Estimates for ideal, clean interfaces

## tetragonal Ti3Ge(110) on cubic Mo3Ga(100)
ML-predicted r²SCAN+rVV10 results
work of separation (WoS): 4.32 J/m2

## cubic YZn(111) on cubic BaF2(110)
ML-predicted r²SCAN+rVV10 results
remark: this method failed a lab check: work of separation
work of separation (WoS): 1.18 J/m2

## cubic Fe(100) on CsCl-type ThTe(110)
ML-predicted r²SCAN+rVV10 results
work of separation (WoS): 2.89 J/m2

## orthorhombic PtSi(011) on fergusonite GdNbO4(010)
ML-predicted r²SCAN+rVV10 results
remark: this method failed a lab check: work of separation
work of separation (WoS): 1.07 J/m2

## cubic Mo3Ge(100) on L12 Ni3Si(100)
ML-predicted r²SCAN+rVV10 results
work of separation (WoS): 5.02 J/m2

## hexagonal NbAu2(11-20) on C15 YNi2(100)
ML-predicted r²SCAN+rVV10 results
work of separation (WoS): 3.6 J/m2

## fcc Au(110) on trigonal ZrSe2(0001)
ML-predicted r²SCAN+rVV10 results
remark: this method failed a lab check: work of separation
work of separation (WoS): 0.81 J/m2

## antifluorite Rh2P(110) on rhombohedral Bi3Se4(0001)
ML-predicted r²SCAN+rVV10 results
work of separation (WoS): 1.3 J/m2

## fcc Cu(100) on trigonal CaMg2As2(10-11)
ML-predicted r²SCAN+rVV10 results
remark: this method failed a lab check: work of separation
work of separation (WoS): 1.34 J/m2

## Pm-3m HoTl(100) on Fm-3m ZrC(100)
ML-predicted r²SCAN+rVV10 results
work of separation (WoS): 2.55 J/m2

## rhombohedral CsGeI3(11-20) on tetragonal AcOBr(001)
ML-predicted r²SCAN+rVV10 results
work of separation (WoS): 0.18 J/m2

## cubic Fe(110) on chalcopyrite CaGeN2(110)
ML-predicted r²SCAN+rVV10 results
remark: this method failed a lab check: work of separation
work of separation (WoS): 2.53 J/m2

## orthorhombic YGe3(010) on γ′-Cu3Al(001)
ML-predicted r²SCAN+rVV10 results
work of separation (WoS): 2.69 J/m2

## tetragonal Zr5Te4(100) on tetragonal MnIr(112)
ML-predicted r²SCAN+rVV10 results
work of separation (WoS): 2.18 J/m2

## R-3m Cs2O(0001) on P-3m1 CaCd2P2(0001)
ML-predicted r²SCAN+rVV10 results
work of separation (WoS): 0.36 J/m2

## P-31c Ti3O(10-11) on P63/mmc V2AlC(0001)
ML-predicted r²SCAN+rVV10 results
work of separation (WoS): 4.23 J/m2